- orthorhombic La₄Mg₄MnCo₃ in Pnma: ML-DFT (r2SCAN) ΔE_f 0.0 eV atom⁻¹